AgScTeSe (space group I212121) / ML-r2SCAN+rVV10 / isotopically pure average lattice thermal conductivity at 300 K (r2SCAN, BTE) 0.64 W/(m·K)
SrHg3S4 (space group I-42m), temperature: 300 / ML-r2SCAN+rVV10 / isotopically pure average lattice thermal conductivity at 300 K (r2SCAN, BTE) 0.39 W/(m·K)
Tb2V2Sb2SeS10 (space group P21/c) / ML-r2SCAN+rVV10 / isotopically pure average lattice thermal conductivity at 300 K (r2SCAN, BTE) 1.05 W/(m·K)
LaAl(YO3)2 (space group C2), T = 300 K / ML-r2SCAN / monoisotopic lattice thermal conductivity 5.1 W/(m·K)
Co2O(PO4) (space group C2/c), at 300 K / ML-r2SCAN+U / monoisotopic lattice thermal conductivity 6.3 W/(m·K)
Ca3GeO (space group Pm-3m) / ML-r2SCAN / isotopically pure average lattice thermal conductivity at 300 K (r2SCAN, BTE) 6.4 W/(m·K)
Na3Al3Cu2Te7 (space group C2/m), T = 300 K / ML-r2SCAN+rVV10 / monoisotopic lattice thermal conductivity 0.54 W/(m·K)
AgCuMgSnSe4 (space group I-4), T = 300 K / ML-r2SCAN+rVV10 / monoisotopic lattice thermal conductivity 1.46 W/(m·K)
AlCo3O6 (space group C2/m), at 300 K / ML-r2SCAN+U / monoisotopic lattice thermal conductivity 61 W/(m·K)
CaSb2Te4 (space group R-3m), at 300 K / ML-r2SCAN+rVV10 / monoisotopic lattice thermal conductivity 1.93 W/(m·K)
Ba2SrBiAs (space group P21/c), T = 300 K / ML-r2SCAN+rVV10 / monoisotopic lattice thermal conductivity 0.57 W/(m·K)
Na2Te (space group Fm-3m), T = 300 K / ML-r2SCAN+rVV10 / monoisotopic lattice thermal conductivity 4.0 W/(m·K)
La3BeCrSe7 (space group P63), T = 300 K / ML-r2SCAN / monoisotopic lattice thermal conductivity 1.58 W/(m·K)
GeS (space group P42/mmc), temperature: 300 / ML-r2SCAN / isotopically pure average lattice thermal conductivity at 300 K (r2SCAN, BTE) 6.6 W/(m·K)
Lu2Ge2O7 (space group C2/m) / ML-r2SCAN / isotopically pure average lattice thermal conductivity at 300 K (r2SCAN, BTE) 6.3 W/(m·K)
ThPN3 (space group C2/c), T = 300 K / ML-r2SCAN / monoisotopic lattice thermal conductivity 7.6 W/(m·K)
Cs2Li3NbV4O12 (space group Ibam), T = 300 K / ML-r2SCAN+U / monoisotopic lattice thermal conductivity 2.60 W/(m·K)
Ba7RaSc4In4O20 (space group Cm), T = 300 K / ML-r2SCAN / monoisotopic lattice thermal conductivity 1.88 W/(m·K)
CsPdCr2O8 (space group P-3), T = 300 K / ML-r2SCAN / monoisotopic lattice thermal conductivity 1.89 W/(m·K)
Sr3MgO4 (space group P63mc) / ML-r2SCAN / isotopically pure average lattice thermal conductivity at 300 K (r2SCAN, BTE) 5.8 W/(m·K)
La2ZnO4 (space group Pnma) / ML-r2SCAN / isotopically pure average lattice thermal conductivity at 300 K (r2SCAN, BTE) 3.6 W/(m·K)
Mg3Ga2S6 (space group R3) / ML-r2SCAN+rVV10 / isotopically pure average lattice thermal conductivity at 300 K (r2SCAN, BTE) 6.6 W/(m·K)
YCl3 (space group Pnma), T = 300 K / ML-r2SCAN / monoisotopic lattice thermal conductivity 1.87 W/(m·K)
Cu2In2Ge4O13 (space group P21/m), at 300 K / ML-r2SCAN / monoisotopic lattice thermal conductivity 3.7 W/(m·K)
Be3TeS2 (space group Cmc21), temperature: 300 / ML-r2SCAN / isotopically pure average lattice thermal conductivity at 300 K (r2SCAN, BTE) 39 W/(m·K)
Sr3In2P4 (space group C2/c), T = 300 K / ML-r2SCAN / monoisotopic lattice thermal conductivity 1.75 W/(m·K)
SrAl2As2 (space group Pc), temperature: 300 / ML-r2SCAN / isotopically pure average lattice thermal conductivity at 300 K (r2SCAN, BTE) 4.6 W/(m·K)
ordered BeTe0.75Se0.25 (space group P-4m2) / ML-r2SCAN / isotopically pure average lattice thermal conductivity at 300 K (r2SCAN, BTE) 59 W/(m·K)
C10H10BiBr5N2 (space group P-1), temperature: 300 / ML-r2SCAN+rVV10 / isotopically pure average lattice thermal conductivity at 300 K (r2SCAN, BTE) 0.82 W/(m·K)
LuVIr2Te2 (space group I-42d), temperature: 300 / ML-r2SCAN / isotopically pure average lattice thermal conductivity at 300 K (r2SCAN, BTE) 4.1 W/(m·K)
MnVO4 (space group C2/c), at 300 K / ML-r2SCAN+U / monoisotopic lattice thermal conductivity 8.7 W/(m·K)
AgSbS2 (space group P21/c) / ML-r2SCAN+rVV10 / isotopically pure average lattice thermal conductivity at 300 K (r2SCAN, BTE) 0.76 W/(m·K)